Values estimated by a neural network for materials that may not exist.

[ML-r2SCAN+U] Ca2MnTeO6 in Fm-3m, No. 225, temperature: 300 K: 4ph percentage of the scattering rate of heat-carrying modes = 23
[ML-r2SCAN and PBEsol+U] Ba9Sn11O30 in P1: reflectivity below the band gap = 0.15
[ML-r2SCAN+rVV10 and r2SCAN] CoS in Pca21: I_IR of the strongest band = 131 km/mol
[ML-r2SCAN+rVV10] Ba3Ca6GaS3N5 in P-1, No. 2: average phonon frequency = 231 cm⁻¹
[ML-r2SCAN with spin–orbit coupling] C14H11N3O2 in P-1, No. 2: coefficient α of the linear-in-k spin splitting in the conduction band = 0.000 eV Å
[ML-r2SCAN] TiMnAu2 in Fm-3m, No. 225: percentage of solar radiation absorbed by an opaque slab = 43 %
[ML-r2SCAN] TiZnAl in I41/amd, No. 141: reflectance at 450 nm = 45 %
[ML-r2SCAN+U] Mn3Ti5O16 in Cm, No. 8: second-order elastic constant C33 = 252 GPa